# Properties predicted by machine learning for materials that may not exist

A neutral vacancy on the F sublattice (V(F)) in C6O10Re10F2 (space group P21/c) (F-rich) was studied in ML-r2SCAN+rVV10, where its ΔE_f equals 4.32 eV. Within ML-r2SCAN, a neutral Fe vacancy in Fe5Pd6Ga (space group Cmmm) (Fe-rich) is found to have a ΔE_f of 0.99 eV. Within ML-r2SCAN, a neutral Os vacancy in ZrOs (space group Cmcm) (Os-rich) is found to have a ΔE_f of 1.68 eV. Within ML-r2SCAN, a neutral vacancy on the Ru sublattice (V(Ru)) in cubic RuSe2 (Ru-rich) is found to have a ΔE_f of 2.56 eV.